{"formula": "ZnInAlSSe3", "sg": "P1", "case": "at 300 K", "xc": "ML-r2SCAN+rVV10", "median heat-carrier MFP [nm]": 114}
{"formula": "Ag3GaSn", "sg": "P21/m", "xc": "ML-r2SCAN", "width of the hyperbolic region [eV]": 0.000}
{"formula": "YPt2 (100)/MgTiO3 (0001) junction", "xc": "ML-r2SCAN+rVV10", "minimum distance across the interface d_min [angstrom]": 2.27}
{"formula": "Ba3La2As4", "sg": "C2/c", "xc": "ML-r2SCAN+rVV10", "Young's modulus of elasticity [GPa]": 53}